AgPd₃N₂ (space group C2/m) | ML-DFT-r2SCAN | plasma energy 2.96 eV
Sr₃Ti₂Co₃Si₄N₁₁ (space group P1̄) | ML-DFT-HSE06 | predicted band gap 1.58 eV
GeO2 (space group Pbcn), Ga on Ge's site | ML-DFT-HSE06 (remark: further charges may be stable) | transition level ε(0/−) measured from the VBM 0.73 eV
largely disordered Al₃Pb/a-ZrO₂ interface | ML-DFT-r2SCAN (remark: a learned potential made the glass) | work of separation with slabs frozen at the interface geometry 1.67 J/m^2
Al(110) contact to 1L-SnS₂ | ML-r2SCAN+rVV10 with HSE06 band edges (remark: this method failed a lab check) | Schottky barrier to the conduction band 0.89 eV
junction between PbHfO₃ and BiAlO₃, strained to PrScO₃ (001) | an ML model of a dielectric-dependent hybrid+SOC (remark: this method failed a lab check) | valence-band offset (PbHfO₃ minus BiAlO₃) 0.30 eV
Sc₂CuAgPb₂S₆ (space group P4̄), temperature: 300 | ML-DFT-r2SCAN | κ_L (avg., isotopically pure, 300 K, r2SCAN-BTE) 0.62 W/(m·K)
Ni₂B(101) [I4/mcm] contact on GaSe(0001) [P6̄m2] | ML-r2SCAN+rVV10 with HSE06 band edges (remark: this method failed a lab check) | Schottky barrier to the conduction band 0.53 eV
non-crystalline Ge₂₉Si₁₃S₅₈ (at.%) | ML-r2SCAN+D3 (remark: a learned potential made the glass) | formation energy -0.37 eV/atom
(0001)-oriented Bi₂Se₃ surface (space group R3̄m) | ML-RPBE | H adsorption energy (RPBE) 1.25 eV
CaZn₂S₃ (space group Immm), Hᵢ | an ML model of the study of a defect (r2SCAN, against HSE06's band edges) (remark: further charges may be stable) | defect formation energy at mid-gap under the most favorable growth conditions 1.44 eV
ScFeRh4Al2 (space group P4/mmm) | ML-DFT-r2SCAN | plasma energy 2.87 eV
K₄Th₄ReAg₃ (space group P3m1) | ML-DFT-r2SCAN | predicted band gap 0.00 eV
Y₂NbPd₂ (space group Fdd2) | ML-DFT-r2SCAN | formation energy per atom -0.52 eV/atom
(110)-oriented MoNiRu₂ surface (space group P4/mmm) | ML-RPBE | O adsorption energy (RPBE) -0.64 eV
SrO (space group Fm3̄m), Li_Sr, in the growth that favours it most | ML-r2SCAN with HSE06 band edges (remark: further charges may be stable) | formation energy with the Fermi level at midgap 0.37 eV
CdSiAs₂ (space group I4̄2d), Hᵢ | an ML model of the study of a defect (r2SCAN, against HSE06's band edges) (remark: further charges may be stable) | defect formation energy at mid-gap under the most favorable growth conditions 1.69 eV
non-crystalline (La₂O₃)₀.₄₄₈(B₂O₃)₀.₁₈₁(CaO)₀.₂₇₆(Nb₂O₅)₀.₀₉₅ | ML-DFT-r2SCAN (remark: a learned potential made the glass) | static relative permittivity ε_r 19.5
non-crystalline (SiO₂)₀.₅₈₇(La₂O₃)₀.₂₅(MgO)₀.₁₆₃ | ML-DFT-r2SCAN (remark: a learned potential made the glass) | predicted energy gap including band tails 4.51 eV
Li₂GaFeMo₂Se₂O₁₆ (space group P1̄) | ML-DFT-r2SCAN | effective mass of holes 9.8 m_0
non-crystalline Ti₀.₅₃Si₀.₄₇O₁.₀₂₁N₀.₆₅₃ | an ML model of a learned potential | volumetric mass density 3.54 g/cm^3
Ag(111) [Fm3̄m] contact on BN(100) [F4̄3m] | ML-r2SCAN+rVV10 with HSE06 band edges (remark: this method failed a lab check) | Schottky barrier to the conduction band 3.19 eV
(113)-oriented In₂SnSbTe₄ surface (space group P2/m) | ML-DFT-r2SCAN | OOH adsorption energy (r2SCAN) 3.77 eV
non-crystalline Ge₁₉Sb₆Te₇₅ (at.%) | ML-r2SCAN+rVV10 (remark: a learned potential made the glass) | formation energy 0.07 eV/atom
LiInS₂ (space group I4̄2d), at 300 K | ML-r2SCAN+rVV10 | κ_lat without phonon-isotope scattering 9.1 W/(m·K)
HfSr/a-HfO₂ interface | ML-DFT-r2SCAN (remark: a learned potential made the glass; this method failed a lab check) | effective metal work function 3.26 eV
In0.25Al0.5Ga0.25N/In0.0625Al0.6875Ga0.25N on GaN(0001) | ML-HSE06+SOC (remark: this method failed a lab check) | conduction-band offset (In₀.₀₆₂₅Al₀.₆₈₇₅Ga₀.₂₅N minus In₀.₂₅Al₀.₅Ga₀.₂₅N) 0.78 eV
MgGeO₃ (space group Cmcm), Cr_Ge | an ML model of the study of a defect (r2SCAN, against HSE06's band edges) (remark: further charges may be stable) | defect formation energy at mid-gap under the most favorable growth conditions 0.20 eV
K4BaSiPbO6 (space group Imm2) | ML-DFT-HSE06 | predicted band gap 3.93 eV
(203̄)-oriented MnTeSe₄ surface (space group C2/m) | ML-rev-vdW-DF2 | workfunction 5.34 eV
Ag, dilute solid solution of ruthenium | ML-DFT-r2SCAN | impurity solution energy relative to its pure element 2.03 eV
Ba4O2Br5 (space group Immm), (110) surface | ML-r2SCAN+rVV10 | surface energy σ 0.30 J/m^2